| Crystal | Symmetry | Case | Theory | Remark | Result |
|---|---|---|---|---|---|
| LiCuTe | R-3m | - | ML-r2SCAN+rVV10 | - | estimated electronic band gap 1.52 eV |
| Cr1 Mg1 Pd14 | No. 123 | chromium–palladium anti-site defect pair, charge: 0 | ML-r2SCAN meta-GGA | - | antisite pair formation energy (nearby sites) 0.11 eV |
| Au1 Ba2 Pd1 | No. 11 | - | ML-r2SCAN meta-GGA | - | B_0 33.6 GPa |
| Ga15 Ir2 Pd1 Si3 | No. 1 | - | ML-r2SCAN meta-GGA | - | B_0 94 GPa |
| Au | - | dilute solid solution of zinc | ML-r2SCAN meta-GGA | - | impurity solution energy relative to its pure element -0.53 eV |
| GaAs0.0625P0.8125Sb0.125/Al0.625Ga0.375As0.8125Sb0.1875 interface (substrate: In0.375Al0.625As(001)) | - | - | ML-HSE06+SOC | this method failed a lab check | band offset VBM(GaAs0.0625P0.8125Sb0.125) − VBM(Al0.625Ga0.375As0.8125Sb0.1875) 0.19 eV |
| Ag1 F12 Li2 | No. 2 | - | ML-r2SCAN+rVV10 and HSE06 | - | total (electronic + ionic) dielectric constant 6.47 |
| TiIr on top of CdS(10-10) | - | - | ML-r2SCAN with HSE06 band edges | this method failed a lab check | n-type SBH 0.14 eV |
| monoclinic HfZrO4(001) [ferroelectric hafnia (100)] with a rhombohedral Ni3S2(10-11) overlayer | - | - | ML-r2SCAN+rVV10 | this method failed a lab check | W_sep 0.83 J/m² |
| amorphous zinc tin hafnium indium oxide (Sn/(Zn+Sn+Hf+In) = 0.38, Hf/(Zn+Sn+Hf+In) = 0.12, In/(Zn+Sn+Hf+In) = 0.1) | - | - | ML-r2SCAN+rVV10 | a learned potential made the glass | E 118 GPa |
| C1 Hf2 N1 | No. 123 | neutral N vacancy, in the nitrogen-rich limit | ML-r2SCAN meta-GGA | - | formation energy 3.64 eV |
| InP0.6875Sb0.3125/In0.625Ga0.375As0.8125Sb0.1875 interface (substrate: GaSb(001)) | - | - | ML-HSE06+SOC | this method failed a lab check | band offset CBM(In0.625Ga0.375As0.8125Sb0.1875) − CBM(InP0.6875Sb0.3125) -0.31 eV |